Crystal	Symmetry	Case	Method	ΔEf [eV]
tetragonal Y10Sr2Ba3Ge10	I4/mmm, No. 139	neutral barium-site vacancy (V_{Ba}), in the barium-rich limit	ML-r²SCAN	2.2
cubic W2PbO8	P213, No. 198	neutral tungsten-site vacancy (V_{W}), in the tungsten-rich limit	ML-r²SCAN	12.5
orthorhombic AuYBaTe3	Cmcm, No. 63	neutral barium-site vacancy (V_{Ba}), in the barium-rich limit	ML-r2SCAN+rVV10	4.8
trigonal Ga2In4Mg3Si3N12	P-31c, No. 163	neutral nitrogen-site vacancy (V_{N}), in the nitrogen-rich limit	ML-r²SCAN	1.7
tetragonal TlSc4Se4	I4/m, No. 87	neutral selenium-site vacancy (V_{Se}), in the selenium-rich limit	ML-r²SCAN	4.4
hexagonal ScY2Si3	P6/mmm, No. 191	neutral scandium-site vacancy (V_{Sc}), in the scandium-rich limit	ML-r²SCAN	2.9
BiGaSe2	R-3m	neutral Se vacancy, Se-rich	ML-r²SCAN	1.7
CsVCd4Ag2Se4S4	C2/c	neutral S vacancy, S-rich	ML-r²SCAN	2.0